# Machine-learning estimates for materials that may not exist (not simulated directly)

With ML-r²SCAN, we obtain for Dy4Ni2Pt (R-3m) a sunlight absorbed by an opaque piece of 42.2 %.